| compound | space group | system | theory | remark | result |
|---|---|---|---|---|---|
| hexagonal InGaO3 (11-20)/cubic Na2S (111) | - | - | ML-r2SCAN+rVV10 with HSE06 band edges | - | valence-band offset (InGaO3 minus Na2S) -0.78 eV |
| Cu3Hg | Pm-3m | (110) surface | ML-DFT-r2SCAN | - | electron work function 4.44 eV |
| BiInSe3 | P2_1/m | Bi_Se center | ML-DD-RSH-CAM | further charges may be stable | (0/−) thermodynamic transition level above the valence band edge 0.62 eV |
| Fe75Al16B9 amorphous alloy | - | - | ML-DFT-r2SCAN | a learned potential made the glass | formation energy per atom 0.00 eV per atom |
| AuPt8Sb2 | C2/m | - | ML-DFT-r2SCAN | - | ħω_p 3.64 eV |
| InAsP (P fraction 0.4375)/Al0.0625Ga0.9375As0.75Sb0.25 heterojunction, coherently strained to (001)-oriented In0.375Al0.625As | - | - | ML-HSE06 + spin-orbit coupling | this method failed a lab check | conduction-band offset (Al0.0625Ga0.9375As0.75Sb0.25 minus InAs0.5625P0.4375) 0.34 eV |
| CoZnSr3O6(-1 2 1) surface | P-1 | from the bulk band edges | ML-r2SCAN+U | - | IP 4.83 eV |
| Sr3SeO6 | R-3 | - | ML-r2SCANh | - | static dielectric constant ε_0 9.9 |